Estimated by a model fitted to DFT

estimated r²SCAN+rVV10 gives a film of orthorhombic PdGe (011) on MAX-phase Ti2GaN (0001) a work of separation of 3.6 J/m².

estimated r²SCAN+rVV10 gives a film of trigonal HfSe2 (0001) on orthorhombic P (010) a work of separation of 0.3 J/m².

estimated r²SCAN+rVV10 predicts that a film of TiSi2 (010) (Cmcm) on cubic TiRu (100) has a work of separation of 4.8 J/m².

estimated r²SCAN+rVV10 gives a film of hexagonal Ta2GaC (0001) on InSe (0001) (P63/mmc) (remark: this method failed a lab check: work of separation) a work of separation of 1.9 J/m².

estimated r²SCAN+rVV10 predicts that a film of defect chalcopyrite ZnIn2Se4 (001) on cubic GaAs (100) has a work of separation of 2.1 J/m².

estimated r²SCAN+rVV10 predicts that Pnma PbBi2S4(001) on I-42d CuInSe2(110) has a work of separation of 0.5 J/m².

estimated r²SCAN+rVV10 gives Pm-3m Ni3Si(110) on P-3m1 Pr2O3(0001) (remark: this method failed a lab check: work of separation) a work of separation of 2.1 J/m².

estimated r²SCAN+rVV10 gives Pm-3m LuPd(111) on Pm-3m BaNbO3(111) a work of separation of 2.7 J/m².

estimated r²SCAN+rVV10 gives a film of CrB-type NiB (010) on tetragonal TiSb2 (110) a work of separation of 2 J/m².

estimated r²SCAN+rVV10 gives Pm-3m Ti3AlN(100) on P4/nmm ZrSiS(001) a work of separation of 2 J/m².

estimated r²SCAN+rVV10 predicts that a film of tetragonal Cu2ZnSiTe4 (110) on tetragonal CuGaTe2 (110) has a work of separation of 0.7 J/m².

estimated r²SCAN+rVV10 gives Fm-3m Co2MnSi(110) on I41md TaAs(103) a work of separation of 2.7 J/m².